Within an ML model of the study of adsorption in HSE06+D4 (starting from r2SCAN's structures), the (0001) hexagonal perovskite Ba₃MgIr₂O₉ surface is found to have a ΔE_ads of O (HSE06-D4) of 2.45 eV.
Within ML-DFT (r2SCAN), the (011) Ag2 Fe2 Hg3 S2 Se6 surface [P1̄] is found to have a specific surface energy of 0.22 J/m².
A neutral Te vacancy (V_Te) in Mg1 Te2 Tl2 [P2₁/c] (under tellurium-rich conditions) was studied in ML-r2SCAN+rVV10, where its energy of formation equals 2.49 eV.
amorphous Si87Ta13 oxide was studied in ML-r2SCAN+rVV10 (remark: a learned potential made the glass), where its density (d) equals 2.92 g/cc.
Au1 Cu2 Ta3 [P4/mmm] was studied in ML-DFT (r2SCAN), where its bare plasma frequency ωpl equals 5.55 eV.
Fe2 Ge12 Pt11 Rh6 Ta1 [P31m] was studied in ML-DFT (r2SCAN), where its intrinsic resistivity at 300 K equals 52 uOhm cm.
Within ML-DFT (r2SCAN), Ca2AgAl7 [P4mm] is found to have a bare plasma frequency ωpl of 4.06 eV.
Within ML-r2SCAN+rVV10, the (101) face of CdI₂ (cadmium iodide) [I4₁/acd] is found to have an ionization energy of 6.44 eV.